A machine-learned model estimated all of the following values to approximate the stated functional; they are not calculations or measurements. Some random noise has been added.

[ML-HSE06] The binding energy (energy released when two neutral defects form a neutral pair) for the Ga-on-Si substitution and an interstitial Zn atom side by side in SiGe, ordered as zinc blende (the real alloy is random) is 1.4 eV.
Using ML-HSE06, we find that the pair binding energy (neutral charge states, negative if unbound) for a defect pair in Ge with a substitutional Ga atom next to substitutional Ga is 0.1 eV.
In ML-r2SCAN, the relaxed separation work associated with the Cu(111)/ZrO2-ended BaZrO3(001) (cubic perovskite structure) interface after the addition of F at a dose of 4.7e14 cm^-2 (remark: not checked against measurements) is 0.4 J/m2.
At the ML-HSE06 level, the binding energy for a defect pair in SiGe with the W-on-Si substitution next to the P_Ge substitutional defect (remark: all defects neutral) is about 2.07 eV.
We report the ML-HSE06 complex binding energy (sum of the two neutral formation energies minus that of the neutral pair) for La substituting for Sn immediately neighbouring the Co_Sn substitutional defect in SnO (P4/nmm) as 0.1 eV.
What does ML-HSE06 give for the defect-pair binding energy (all species neutral, positive for attraction) of an interstitial W atom in the first coordination shell of an interstitial N atom in CdTe? about 4.9 eV.
With exchange and correlation described by ML-r2SCAN+rVV10, the relaxed work of separation for the Pt(001)/Li-ended LiAlO2(101) (γ-LiAlO2 structure) boundary decorated with O at 4.8 atoms per nm² (remark: this method failed a lab check: a work of adhesion's change between two substrates) is 1.01 J/m2.
Applied to an interstitial Mn atom and a single O vacancy on neighbouring sites in ZrO2, ML-HSE06 gives the binding energy (neutral pair relative to its separate neutral parts, positive if bound) as 1.3 eV.
If you need the energy of segregation (dopant at the optimal interface site minus dopant in the semiconductor) for Te on the Si sublattice sitting between the Hf2Ga3 (relaxed from COD 1522706) film and the Si(110) surface (remark: an idealized interface), ML-r2SCAN gives about -2.9 eV.
